In place of calculations or measurements, all entries below give a machine-learned model's estimate of what the named method would yield. Some random noise has been added.

What does ML-r2SCAN+rVV10 give for the relaxed film-substrate work of separation of the interface between Mo(110) and Si-terminated CoSi(111) (FeSi structure) containing a sheet density of 1.1e15 oxygen atoms per cm² (remark: this method has passed no lab check, and failed one on pairs that react)? 1.7 J/m^2.
Property: binding energy (positive if they attract) (between neutral defects); system: the Au<sub>i</sub>–Ta<sub>i</sub> pair in wurtzite GaN (P6<sub>3</sub>mc); ML-HSE06 value: 2.0 eV.
Estimated segregation energy (energy change on moving the dopant from inside the semiconductor to its most stable interface site) for a single gold interstitial in the interfacial region of amorphous Nb2O5/Si(001) (remark: an idealized interface; a learned potential made the glass) (ML-r²SCAN): -2.9 eV.
With the ML-r2SCAN+rVV10 functional, the relaxed separation energy per unit area for the Mg(0001)-on-TiB(101) (FeB structure) interface carrying an amount of sulfur equivalent to 1/4 ML (remark: this method has passed no lab check, and failed one on pairs that react) works out to about 1.9 J/m^2.
The table lists the ML-HSE06 complex binding energy (positive if bound) for neutral defects for the chromium–titanium complex (Crᵢ–Tiᵢ) in cubic GaAs as about 1.3 eV.
Estimated binding energy of the complex (> 0 is attractive) for neutral pair from neutral constituents for the gold-copper pair (Au_Si–Cu_i) in zinc-blende SiGe (an ordered alloy) (ML-HSE06): 1.34 eV.
For the Pt-Cu pair (Pt_Zn–Cu_i) in ZnTe (zinc telluride) (F-43m, #216), ML-HSE06 gives the binding energy (neutral defects, energy cost of separating the pair) as 1.2 eV.
